Cs2CoSn in Cmcm, temperature: 300 / ML-r2SCAN / isotope-pure κ_ph at room temperature, averaged over directions (BTE, r2SCAN): 0.5 W m-1 K-1
Ga2NbSc3CaO11 in P21, 300 K / ML-r2SCAN / κ_lat without phonon-isotope scattering: 4 W m-1 K-1
ScCuAg2SnSe4 in P21/m, at 300 K / ML-r2SCAN / κ_lat without phonon-isotope scattering: 0.5 W m-1 K-1
HfSc2Ba3O8 in Cc / ML-r2SCAN / isotope-pure κ_ph at room temperature, averaged over directions (BTE, r2SCAN): 2.5 W m-1 K-1
Yb2GdIn3Ga2O12 in P2/m, at 300 K / ML-r2SCAN / κ_lat without phonon-isotope scattering: 5 W m-1 K-1
Cu3OF5 in C2/m, at 300 K / ML-r2SCAN+U / κ_lat without phonon-isotope scattering: 5 W m-1 K-1
NiCs2F4 in I4/mmm, 300 K / ML-r2SCAN+U / κ_lat without phonon-isotope scattering: 2.3 W m-1 K-1
CdSe in P63mc / ML-r2SCAN / isotope-pure κ_ph at room temperature, averaged over directions (BTE, r2SCAN): 6 W m-1 K-1
Mg2Sn (magnesium stannide) in Fm-3m, temperature: 300 / ML-r2SCAN+rVV10 / isotope-pure κ_ph at room temperature, averaged over directions (BTE, r2SCAN): 9 W m-1 K-1
Gd2YH3O3 in Imm2, at 300 K / ML-r2SCAN / κ_lat without phonon-isotope scattering: 19 W m-1 K-1
InMg2KS4 in Imm2, temperature: 300 / ML-r2SCAN / isotope-pure κ_ph at room temperature, averaged over directions (BTE, r2SCAN): 2.1 W m-1 K-1
CaSr2B6O12 in R-3, 300 K / ML-r2SCAN / κ_lat without phonon-isotope scattering: 2.3 W m-1 K-1